# Estimates from a network trained on simulations for real and hypothetical materials (not first-principles results)

Formula, Symmetry, Theory, ΔE_f [eV per atom]
Nb12NiGa3, "Pmmm, orthorhombic", ML-DFT-r2SCAN, -0.21